Machine-learning estimates

- AgYSrTe3 (Cmcm): ML-r2SCAN+rVV10 effective mass (holes) 0.5 m₀
- Al2NbO7H3 (C2/m): ML-r²SCAN effective mass (holes) 4 m₀